Values estimated by a neural network for materials that may not exist (not first-principles results):

When a-Si10.3Hf8.1Nb8.1P4.7O68.8 is calculated with ML-r2SCAN+rVV10 (remark: a learned potential made the glass), the formation energy per atom is -3.02 eV per atom.
We ran ML-r2SCAN+rVV10 on a-Hf25Ga16O29.5N29.5 (remark: a learned potential made the glass) and found that its formation energy per atom is -2.18 eV per atom.
When a-Ni4O is calculated with ML-DFT-r2SCAN (remark: a learned potential made the glass), the formation energy per atom is -0.15 eV per atom.
When a-Ba14.9Ti11.9Hf11.5O61.7 is calculated with ML-r2SCAN+rVV10 (remark: a learned potential made the glass), the formation energy per atom is -3.47 eV per atom.
When yttrium-arsenic metallic glass (85 at.% Y and 15 at.% As) is calculated with ML-r2SCAN+rVV10 (remark: a learned potential made the glass), the formation energy per atom is -0.36 eV per atom.
When a-In27.3Zn6.8Sn6O59.8 is calculated with ML-r2SCAN+rVV10 (remark: a learned potential made the glass), the formation energy per atom is -1.74 eV per atom.
We ran ML-r2SCAN+rVV10 on amorphous Ta52Pb43Ge5 oxide (remark: a learned potential made the glass) and found that its formation energy per atom is -2.47 eV per atom.
We ran ML-r2SCAN+rVV10 on a-Zr33.7B4.2O39.1N23 (remark: a learned potential made the glass) and found that its formation energy per atom is -2.77 eV per atom.
We ran ML-DFT-r2SCAN on cobalt-aluminum-boron metallic glass (73 at.% Co, 14 at.% Al and 13 at.% B) (remark: a learned potential made the glass) and found that its formation energy per atom is -0.03 eV per atom.
When a-Te27.1Ge3.4Nb1.7Mg1.3O66.5 is calculated with ML-r2SCAN+rVV10 (remark: a learned potential made the glass), the formation energy per atom is -1.30 eV per atom.
We ran ML-r2SCAN+rVV10 on amorphous germanium-silicon-tellurium-sulfur (28 at.% Ge, 23 at.% Si, 39 at.% Te and 10 at.% S) (remark: a learned potential made the glass) and found that its formation energy per atom is 0.00 eV per atom.
We ran ML-r2SCAN+rVV10 on a-Ti22.2Ta9.5O68.3 (remark: a learned potential made the glass) and found that its formation energy per atom is -3.21 eV per atom.
We ran ML-r2SCAN+rVV10 on amorphous germanium-antimony-tellurium (14 at.% Ge, 42 at.% Sb and 44 at.% Te) (remark: a learned potential made the glass) and found that its formation energy per atom is 0.06 eV per atom.
When amorphous barium-germanium-selenium-sulfur (57 at.% Ba, 21 at.% Ge, 9 at.% Se and 13 at.% S) is calculated with ML-r2SCAN+rVV10 (remark: a learned potential made the glass), the formation energy per atom is -1.13 eV per atom.
When amorphous Mg55Hf39La6 oxide is calculated with ML-r2SCAN+rVV10 (remark: a learned potential made the glass), the formation energy per atom is -3.34 eV per atom.
When amorphous bismuth-tellurium-sulfur (38 at.% Bi, 46 at.% Te and 16 at.% S) is calculated with ML-r2SCAN+rVV10 (remark: a learned potential made the glass), the formation energy per atom is -0.15 eV per atom.
We ran ML-DFT-r2SCAN on cobalt-yttrium metallic glass (56 at.% Co and 44 at.% Y) (remark: a learned potential made the glass) and found that its formation energy per atom is 0.01 eV per atom.
When a-Al15.6Ca14.3Si13.4O40.8N15.9 is calculated with ML-r2SCAN+rVV10 (remark: a learned potential made the glass), the formation energy per atom is -2.67 eV per atom.
We ran ML-r2SCAN+rVV10 on amorphous Se59La24Zr17 oxide (remark: a learned potential made the glass) and found that its formation energy per atom is -2.15 eV per atom.
When zirconium-copper-boron metallic glass (48 at.% Zr, 38 at.% Cu and 14 at.% B) is calculated with ML-DFT-r2SCAN (remark: a learned potential made the glass), the formation energy per atom is -0.13 eV per atom.
We ran ML-r2SCAN+rVV10 on amorphous strontium-iron-hydrogen (63 at.% Sr, 30 at.% Fe and 7 at.% H, 2.418 g/cm3) (remark: a learned potential made the glass) and found that its formation energy per atom is 0.17 eV per atom.
We ran ML-r2SCAN+rVV10 on amorphous H49P15W26O10 at 1.978 g/cm³ (remark: a learned potential made the glass) and found that its formation energy per atom is -0.26 eV per atom.
We ran ML-r2SCAN+rVV10 on amorphous tin-silicon-tellurium-sulfur (54 at.% Sn, 22 at.% Si, 20 at.% Te and 4 at.% S) (remark: a learned potential made the glass) and found that its formation energy per atom is 0.07 eV per atom.
We ran ML-r2SCAN+rVV10 on amorphous Ag28Se64Te8 (remark: a learned potential made the glass) and found that its formation energy per atom is 0.03 eV per atom.